| Formula | Theory | Remark | Result |
|---|---|---|---|
| interface of GaAs0.25Sb0.75 with AlAs0.4375Sb0.5625 on In0.25Al0.75As(001) | ML-HSE06 + spin-orbit coupling | this method failed a lab check | valence band offset of GaAs0.25Sb0.75 with respect to AlAs0.4375Sb0.5625 0.66 eV |
| ZnO/Al0.3125Ga0.6875N on ZnO(10−10) | ML-HSE06 + spin-orbit coupling | this method failed a lab check | valence band offset of ZnO with respect to Al0.3125Ga0.6875N 0.18 eV |
| interface of In0.5625Ga0.4375As with In0.1875Al0.8125As0.5Sb0.5 on GaSb(001) | ML-HSE06 + spin-orbit coupling | this method failed a lab check | valence band offset of In0.5625Ga0.4375As with respect to In0.1875Al0.8125As0.5Sb0.5 0.11 eV |
| interface of In0.4375Al0.375Ga0.1875As with AlAs0.75Sb0.25 on InP(001) | ML-HSE06 + spin-orbit coupling | this method failed a lab check | valence band offset of In0.4375Al0.375Ga0.1875As with respect to AlAs0.75Sb0.25 -0.03 eV |
| Hg0.1875Zn0.8125S0.9375Se0.0625/ZnSe on Ge(001) | ML-HSE06 + spin-orbit coupling | this method failed a lab check | valence band offset of Hg0.1875Zn0.8125S0.9375Se0.0625 with respect to ZnSe -0.30 eV |
| interface of In0.3125Ga0.6875As with Al0.625Ga0.375P on InAs(001) | ML-HSE06 + spin-orbit coupling | this method failed a lab check | valence band offset of In0.3125Ga0.6875As with respect to Al0.625Ga0.375P 0.39 eV |
| AlAs0.6875P0.3125/Zn0.875Mg0.125S0.125Se0.875 on GaP(001) | ML-HSE06 + spin-orbit coupling | this method failed a lab check | valence band offset of AlAs0.6875P0.3125 with respect to Zn0.875Mg0.125S0.125Se0.875 0.47 eV |
| interface of Si0.15625Ge0.84375 with Al0.5Ga0.5As0.8125Sb0.1875 on Si0.78125Ge0.21875(110) | ML-HSE06 + spin-orbit coupling | this method failed a lab check | valence band offset of Si0.15625Ge0.84375 with respect to Al0.5Ga0.5As0.8125Sb0.1875 0.39 eV |
| In0.25Ga0.75As0.6875Sb0.3125/In0.625Ga0.375As on GaAs0.75P0.25(001) | ML-HSE06 + spin-orbit coupling | this method failed a lab check | valence band offset of In0.25Ga0.75As0.6875Sb0.3125 with respect to In0.625Ga0.375As 0.36 eV |
| interface of In0.375Ga0.625As0.5625Sb0.4375 with In0.75Al0.25As0.875Sb0.125 on InP(001) | ML-HSE06 + spin-orbit coupling | this method failed a lab check | valence band offset of In0.375Ga0.625As0.5625Sb0.4375 with respect to In0.75Al0.25As0.875Sb0.125 0.34 eV |
| interface of In0.125Ga0.875As with Si0.875Ge0.03125Sn0.09375 on Si(001) | ML-HSE06 + spin-orbit coupling | this method failed a lab check | valence band offset of In0.125Ga0.875As with respect to Si0.875Ge0.03125Sn0.09375 0.13 eV |
| interface of AlAs0.125Sb0.875 with InAs0.8125P0.1875 on InP(110) | ML-HSE06 + spin-orbit coupling | this method failed a lab check | valence band offset of AlAs0.125Sb0.875 with respect to InAs0.8125P0.1875 0.31 eV |
| interface of In0.5Al0.5As with In0.9375Al0.0625As0.3125P0.6875 on InP(001) | ML-HSE06 + spin-orbit coupling | this method failed a lab check | valence band offset of In0.5Al0.5As with respect to In0.9375Al0.0625As0.3125P0.6875 0.02 eV |
| interface of Zn0.625Mg0.375Se0.3125Te0.6875 with CdSe on InP(001) | ML-HSE06 + spin-orbit coupling | this method failed a lab check | valence band offset of Zn0.625Mg0.375Se0.3125Te0.6875 with respect to CdSe 0.49 eV |
| interface of ZnSe with In0.6875Al0.3125P on GaAs(001) | ML-HSE06 + spin-orbit coupling | this method failed a lab check | valence band offset of ZnSe with respect to In0.6875Al0.3125P -0.34 eV |
| interface of MgSe0.375Te0.625 with InAs on ZnTe(001) | ML-HSE06 + spin-orbit coupling | this method failed a lab check | valence band offset of MgSe0.375Te0.625 with respect to InAs -0.82 eV |
| interface of GaAs0.0625Sb0.9375 with In0.4375Ga0.5625Sb on In0.75Al0.25As(110) | ML-HSE06 + spin-orbit coupling | this method failed a lab check | valence band offset of GaAs0.0625Sb0.9375 with respect to In0.4375Ga0.5625Sb -0.24 eV |
| interface of Al0.125Ga0.875As0.4375P0.5625 with In0.375Al0.3125Ga0.3125P on GaAs0.5P0.5(001) | ML-HSE06 + spin-orbit coupling | this method failed a lab check | valence band offset of Al0.125Ga0.875As0.4375P0.5625 with respect to In0.375Al0.3125Ga0.3125P 0.29 eV |
| interface of AlP with Al0.4375Ga0.5625As on In0.25Al0.75As(001) | ML-HSE06 + spin-orbit coupling | this method failed a lab check | valence band offset of AlP with respect to Al0.4375Ga0.5625As -0.60 eV |
| interface of In0.8125Ga0.1875As with In0.5Al0.0625Ga0.4375As on In0.2Ga0.8As(001) | ML-HSE06 + spin-orbit coupling | this method failed a lab check | valence band offset of In0.8125Ga0.1875As with respect to In0.5Al0.0625Ga0.4375As 0.14 eV |
| interface of Si0.0625Ge0.9375 with Si0.15625Ge0.84375 on Si0.5Ge0.5(001) | ML-HSE06 + spin-orbit coupling | this method failed a lab check | valence band offset of Si0.0625Ge0.9375 with respect to Si0.15625Ge0.84375 0.10 eV |
| interface of Ge0.875Sn0.125 with Si0.9375Ge0.0625 on Ge(110) | ML-HSE06 + spin-orbit coupling | this method failed a lab check | valence band offset of Ge0.875Sn0.125 with respect to Si0.9375Ge0.0625 0.80 eV |
| interface of InAs0.4375P0.5625 with Cd0.25Mg0.75S0.6875Te0.3125 on Al0.125Ga0.875Sb(001) | ML-HSE06 + spin-orbit coupling | this method failed a lab check | valence band offset of InAs0.4375P0.5625 with respect to Cd0.25Mg0.75S0.6875Te0.3125 0.68 eV |
| interface of In0.1875Al0.6875Ga0.125As with Al0.875Ga0.125As on Al0.5Ga0.5P(001) | ML-HSE06 + spin-orbit coupling | this method failed a lab check | valence band offset of In0.1875Al0.6875Ga0.125As with respect to Al0.875Ga0.125As 0.21 eV |